Estimates for ideal, clean interfaces

tetragonal W<sub>2</sub>B (211)/cubic Fe (110) junction
functional: ML-estimated r²SCAN+rVV10
work of separation W<sub>sep</sub>: 5.64 J m-2

RuAl (110) on Zr-terminated Zr<sub>2</sub>SnC (0001)
functional: ML-estimated r²SCAN+rVV10
remark: this method has passed no lab check, and failed one on pairs that react
work of separation W<sub>sep</sub>: 4.54 J m-2

hexagonal MoN (11-20)/hexagonal LiPd (10-11) junction
functional: ML-estimated r²SCAN+rVV10
work of separation W<sub>sep</sub>: 3.2 J m-2

R-3m Bi(0001) on P63/m Si3N4(0001)
functional: ML-estimated r²SCAN+rVV10
remark: this method failed a lab check: work of separation
work of separation W<sub>sep</sub>: 1.02 J m-2

Ag (111) on WSi-terminated W<sub>5</sub>Si<sub>3</sub> (110)
functional: ML-estimated r²SCAN+rVV10
remark: this method has passed no lab check, and failed one on pairs that react
work of separation W<sub>sep</sub>: 2.81 J m-2

cubic DyH<sub>2</sub> (111)/orthorhombic Cu<sub>2</sub>CdSiS<sub>4</sub> (010) junction
functional: ML-estimated r²SCAN+rVV10
remark: this method failed a lab check: work of separation
work of separation W<sub>sep</sub>: 1.21 J m-2

P213 FeSi(110) on Pnnm PtO2(100)
functional: ML-estimated r²SCAN+rVV10
work of separation W<sub>sep</sub>: 4.21 J m-2

rhombohedral YOF (0001)/cubic Xe (111) junction
functional: ML-estimated r²SCAN+rVV10
work of separation W<sub>sep</sub>: 0.17 J m-2

Im-3m Cr(110) on Pca21 ZrO2(110)
functional: ML-estimated r²SCAN+rVV10
remark: this method failed a lab check: work of separation
work of separation W<sub>sep</sub>: 2.39 J m-2

Cmcm YGe3(010) on Fd-3m HfMo2(111)
functional: ML-estimated r²SCAN+rVV10
work of separation W<sub>sep</sub>: 4.55 J m-2

cubic TiPtGe (110)/cubic Na<sub>2</sub>Se (110) junction
functional: ML-estimated r²SCAN+rVV10
work of separation W<sub>sep</sub>: 1.17 J m-2

monoclinic NbSb<sub>2</sub> (10-1)/hexagonal Zr<sub>2</sub>N<sub>2</sub>S (0001) junction
functional: ML-estimated r²SCAN+rVV10
remark: this method failed a lab check: work of separation
work of separation W<sub>sep</sub>: 0.56 J m-2

orthorhombic Bi<sub>2</sub>TeO<sub>6</sub> (110)/trigonal SrGeTeO<sub>6</sub> (11-20) junction
functional: ML-estimated r²SCAN+rVV10
work of separation W<sub>sep</sub>: 1.62 J m-2

I4/mcm Hf2Si(001) on P42/mnm CrO2(100)
functional: ML-estimated r²SCAN+rVV10
work of separation W<sub>sep</sub>: 4.19 J m-2

cubic TbZn (100)/orthorhombic Ni<sub>2</sub>Si (001) junction
functional: ML-estimated r²SCAN+rVV10
work of separation W<sub>sep</sub>: 3.76 J m-2

cubic Pd (100)/orthorhombic CsPbBr<sub>3</sub> (010) junction
functional: ML-estimated r²SCAN+rVV10
remark: this method failed a lab check: work of separation
work of separation W<sub>sep</sub>: 1.13 J m-2

Fm-3m Al(111) on P4/mbm Hf3Ge2(100)
functional: ML-estimated r²SCAN+rVV10
work of separation W<sub>sep</sub>: 2.79 J m-2

orthorhombic Ta<sub>5</sub>B<sub>6</sub> (111)/cubic PbS (100) junction
functional: ML-estimated r²SCAN+rVV10
remark: this method failed a lab check: work of separation
work of separation W<sub>sep</sub>: 1.98 J m-2

cubic ZnS (110)/cubic AlP (100) junction
functional: ML-estimated r²SCAN+rVV10
work of separation W<sub>sep</sub>: 0.93 J m-2

Ir (001) on YSi (010)
functional: ML-estimated r²SCAN+rVV10
remark: this method has passed no lab check, and failed one on pairs that react
work of separation W<sub>sep</sub>: 4.02 J m-2

cubic LiZn (100)/monoclinic Co<sub>2</sub>Al<sub>9</sub> (001) junction
functional: ML-estimated r²SCAN+rVV10
work of separation W<sub>sep</sub>: 2.04 J m-2

trigonal BaZnO<sub>2</sub> (01-12)/tetragonal Cu<sub>2</sub>CdGeTe<sub>4</sub> (001) junction
functional: ML-estimated r²SCAN+rVV10
work of separation W<sub>sep</sub>: 0.91 J m-2

hexagonal Re (10-10)/tetragonal SrGa<sub>4</sub> (103) junction
functional: ML-estimated r²SCAN+rVV10
work of separation W<sub>sep</sub>: 2.93 J m-2

cubic TiNiSn (110)/tetragonal AgInSe<sub>2</sub> (110) junction
functional: ML-estimated r²SCAN+rVV10
work of separation W<sub>sep</sub>: 1.96 J m-2